Surrogate-model predictions

Task: estimate the estimated r2SCAN+rVV10 result for the ThN(100)/HoHg(111) interface.
Answer: W_sep 1.97 J m⁻²

Task: estimate the estimated r2SCAN+rVV10 result for Y(0001) on Ti-ended Ti2AlN(0001) (211 MAX structure) (remark: this method has passed no lab check, and failed one on pairs that react).
Answer: W_sep 3.31 J m⁻²

Q: What does estimated r2SCAN+rVV10 give for P-3m1 La2O3(0001) on P63/mmc Mg3BN3(10-12)?
A: The W_sep is 1.68 J m⁻².

Task: estimate the estimated r2SCAN+rVV10 result for Al3Sc(111) on a Sr-terminated SrMoO3(001) substrate (remark: this method has passed no lab check, and failed one on pairs that react).
Answer: W_sep 1.04 J m⁻²

Task: estimate the estimated r2SCAN+rVV10 result for the HfW2(111)/RuGa2(001) interface (remark: this method failed a lab check: work of separation).
Answer: W_sep 4.45 J m⁻²

Task: estimate the estimated r2SCAN+rVV10 result for Im-3m W(111) on P63/mcm Zr5Ge3(0001).
Answer: W_sep 5.1 J m⁻²

Q: What does estimated r2SCAN+rVV10 give for the TiAl(001)/Ti2O3(0001) interface?
A: The W_sep is 2.76 J m⁻².

Task: estimate the estimated r2SCAN+rVV10 result for Pm-3m ScPd3(111) on P6/mmm NbB2(0001).
Answer: W_sep 4.44 J m⁻²

Q: What does estimated r2SCAN+rVV10 give for the monoclinic MoO2(100)/RbLuO2(0001) interface (remark: this method failed a lab check: work of separation)?
A: The W_sep is 0.43 J m⁻².

Task: estimate the estimated r2SCAN+rVV10 result for the YVO4(100)/Ca2PI(0001) interface.
Answer: W_sep 0.22 J m⁻²

Q: What does estimated r2SCAN+rVV10 give for I4/mcm Cr5B3(112) on P-62m Pt2Ge(10-10)?
A: The W_sep is 4.43 J m⁻².

Task: estimate the estimated r2SCAN+rVV10 result for the YGe(111)/BaPd(010) interface.
Answer: W_sep 0.98 J m⁻²

Task: estimate the estimated r2SCAN+rVV10 result for Na(110) on a BaSO4(100) substrate (remark: this method failed a lab check: a work of adhesion's change between two substrates).
Answer: W_sep 0.69 J m⁻²

Q: What does estimated r2SCAN+rVV10 give for Fm-3m Pb(110) on P-4m2 InGaP2(100) [zincblende (110)] (remark: this method failed a lab check: work of separation)?
A: The W_sep is 0.81 J m⁻².

Q: What does estimated r2SCAN+rVV10 give for the cubic CdS(110)/Ba2CaWO6(001) interface?
A: The W_sep is 0.9 J m⁻².

Q: What does estimated r2SCAN+rVV10 give for R-3c TeO3(01-12) on Cmcm MgTi2O5(110)?
A: The W_sep is 1.98 J m⁻².